Machine-learning estimates, not calculations

Formula, Method, Remark, Work of separation W_sep [J m-2]
film of I4/m Ti5Se4 (100) on R3m Sb2TeSe2 (0001), estimated r2SCAN+rVV10, this method failed a lab check: work of separation, 0.33
Ti (0001)/VN (110) (rock salt structure) interface, estimated r2SCAN+rVV10, "this method has passed no lab check, and failed one on pairs that react", 5.15
film of Cmcm Hf3AlN (021) on Fm-3m Au (100), estimated r2SCAN+rVV10, -, 4.04
film of P-3m1 SrMg2Sb2 (0001) on F-43m CdS (110), estimated r2SCAN+rVV10, -, 0.84
film of Pm-3m Cu3Au (100) on Fd-3m PrMg2 (100), estimated r2SCAN+rVV10, -, 2.7
film of P-4m2 InGaAs2 (100) [zincblende (110)] on P6_3cm GdInO3 (10-10), estimated r2SCAN+rVV10, -, 0.88
film of Fd-3m Y2Ti2O7 (110) on F-43m ZnTe (110), estimated r2SCAN+rVV10, -, 0.47
film of Pmmn Cu3Al (100) on I4/mmm Li2CN2 (101), estimated r2SCAN+rVV10, this method failed a lab check: work of separation, 0.49
Fm-3m PbTe(110) on Cmcm CsCuO(110), estimated r2SCAN+rVV10, -, 0.31
film of C2/m Sr2Ru3O10 (10-1) on Cmc2_1 Cs2S3 (010), estimated r2SCAN+rVV10, this method failed a lab check: work of separation, 0.63
Pm-3m LaZn(110) on I41/amd HfSiO4(100), estimated r2SCAN+rVV10, this method failed a lab check: work of separation, 1.3
Pm-3m FeCo(110) on C2 BaTi2O5(10-1), estimated r2SCAN+rVV10, this method failed a lab check: work of separation, 1.47